Surrogate-model predictions

compound & space group & system & method & remark & result \\
\hline
rutile SnO2 & P42/mnm & Sr on Sn's site next to Ta on Sn's site & surrogate HSE06 & shallow levels aren't counted & transition level ε(+1/0) measured down from the CBM 2.32 eV \\
quartz-type germanium(IV) oxide & - & Cr–In complex (Cr_i–In_Ge) & ML-predicted HSE06 & shallow levels aren't counted & transition level ε(0/-1) measured down from the CBM 0.62 eV \\
monoclinic hafnium(IV) oxide & P2_1/c & Cu–Re complex (Cu_i–Re_Hf) & surrogate HSE06 & shallow levels aren't counted & transition level ε(0/-1) measured down from the CBM 0.96 eV \\
α-quartz silicon(IV) oxide & - & Fe–Ge complex (Fe_i–Ge_Si) & ML-predicted HSE06 & shallow levels aren't counted & transition level ε(+2/+1) measured down from the CBM 6.4 eV \\